Rough figures, taken from calculations and perturbed at random.

Checked the approximate r²SCAN grain-boundary segregation free energy ΔG_seg for the Al host with Cr solute at T = 850 K and got -0.15 eV.
For the grain-boundary segregation free energy ΔG_seg of the Ta host with N solute at T = 600 K, approximate r²SCAN yields -0.74 eV.
The approximate r²SCAN value of the grain-boundary segregation free energy ΔG_seg for the Ta host with Zn solute at T = 800 K is -1.01 eV.
For the grain-boundary segregation free energy ΔG_seg of tin in hexagonal close-packed cobalt at 700 K, approximate r²SCAN yields -0.18 eV.
We report the approximate r²SCAN grain-boundary segregation free energy ΔG_seg for the Ni host with Nb solute at T = 900 K as -0.5 eV.
In the approximate r²SCAN description of the Ir host with Te solute at T = 450 K, the grain-boundary segregation free energy ΔG_seg is -1.54 eV.
Method: approximate r²SCAN; property: grain-boundary segregation free energy ΔG_seg; structure: Ba in Al at 450 K; value: -2.38 eV.
The approximate r²SCAN result for the grain-boundary segregation free energy ΔG_seg of Au in Ru at 900 K is about -0.62 eV.
